{"formula": "TiSi", "sg": "No. 62", "xc": "ML-r2SCAN", "αV/3 at room temperature [ppm/K]": 8}
{"formula": "a-Sn₂₆.₇Ga₈O₆₅.₃", "xc": "ML-r2SCAN", "remark": "a learned potential made the glass", "DC dielectric constant": 14}